# A fitted model's guesses for possibly hypothetical materials

Ru3CuGa4 (#25) by ML-r2SCAN → estimated band gap 0.00 eV